Within ML-r2SCAN+rVV10, As₂₈Se₆₅S₇ glass (remark: a learned potential made the glass) is found to have a bond length averaged over all bonds of 2.392 Å.
PrRuAg₂ [I4/mmm, tetragonal] was studied in ML-r²SCAN, where its spectral width of the indefinite-permittivity range equals 0.000 eV.
InGa₄Ge₂ [Cmmm, orthorhombic] was studied in ML-r²SCAN, where its cohesive energy (E_coh) equals 2.94 eV/atom.
LaScO₃ [Imma, orthorhombic] was studied in ML-r²SCAN, where its stiffness coefficient c12 equals 101 GPa.
Within ML-r2SCAN+U, BaNa14VO16 [Pmmm] is found to have a mean atomic volume of 12.8 Å³ per atom.
a MnF₂(100) [P4₂/mnm]/SiO₂(100) [P4₁2₁2] junction was studied in ML-r2SCAN+rVV10 with HSE06 band edges, where its Ec(MnF₂) - Ec(SiO₂) equals -0.70 eV.
MnBeZn₁₄Ge₁₆As₂₄P₈ [P1, triclinic] was studied in ML-r²SCAN, where its volume magnetization μ0M equals 0.028 T.
SrZn₂V₂O₈ [P3̄, trigonal] was studied in ML-r²SCAN, where its density of states effective mass of holes equals 14.5 m_e.